PbF2 (110)/cubic TaN (100); ML-r2SCAN+rVV10 (remark: this method failed a lab check); work of separation: 1.49 J/m²
a-In2O3-SnO2-Ga2O3 (molar ratio 67:26.1:7); ML-r2SCAN+rVV10 (remark: a learned potential made the glass); Young's modulus: 112 GPa
ZrPt3 on ZnO(000-1); ML-r2SCAN with HSE06 band edges (remark: this method failed a lab check); electron barrier: 0.50 eV
La8Th2NClO8 (Imm2, no. 44), (101) slab; ML-r2SCAN+rVV10; surface energy: 1.00 J/m2
Sc3AsPdS4 (P2_1, no. 4), (10-1) slab; ML-r2SCAN; work function: 5.07 eV
MoSn2 (P6_222, no. 180); ML-r2SCAN; phonon-limited resistivity at 300 K: 81 μΩ cm
CsMn2Nb2S7Cl (Pma2), (010) surface, from the bulk band edges; ML-r2SCAN+U; ionization energy: 4.50 eV
TlBa2IrTa2O9 (P-3m1), (10-12) surface; ML-r2SCAN; surface energy: 1.21 J/m2